Estimates, from a fitted model

For each compound: ML-estimated fundamental band gap [eV]; ML-estimated point of fusion [K]; ML-estimated Debye temperature [kelvin]
Ba₀.₈₅Sr₀.₁₅O: 4.11 2100 294
CrCu0.08Ag0.92P2S6: 1.29 1100 240
DyGa₃S₆: 2.77 1300 288
Ba₃CBr₃Cl₇: 5.64 750 163
MgGeAs2: 1.49 1100 296
P21/c Hg3SbInS3: 1.55 760 148
V₃Cd₂Se₅O₁₈: 2.54 1000 315
RbSbSe₂O₈: 3.97 910 248
CaLu2S3.8Mo0.2: 2.29 1900 276
Si₄Ag₂HgSe₁₀: 2.07 980 189
EuCrAgSe₃: 1.09 1300 200
Cs2Ga2GeSe6: 2.31 1000 157
SiH6Cl6O20: 7.68 340 284
BiMgRbSe₃: 1.25 1100 173
La₀.₁Pb₀.₉O: 2.33 1200 187
ZnSb₂Cl₁₂: 3.10 360 148